Machine-learning estimates (not calculations).

Be11CrO12 (P4_2/mmc, no. 131), Vac_O⁰ center, O-rich conditions / ML-r²SCAN / formation energy 6.71 eV
Hf2WRu3 (C2/m, no. 12), Vac_Ru⁰ center, Ru-rich conditions / ML-r²SCAN / formation energy 2.07 eV